In0.6875Al0.0625Ga0.25P0.625Sb0.375–ZnCdSe (Zn content 50%) heterointerface grown on InP(001) by ML-HSE06 + spin-orbit coupling (remark: this method failed a lab check) → electron barrier from the first layer into the second -0.19 eV
GaAs–Al0.6875Ga0.3125As0.75Sb0.25 heterointerface grown on GaAs(001) by ML-HSE06 + spin-orbit coupling (remark: this method failed a lab check) → electron barrier from the first layer into the second 0.18 eV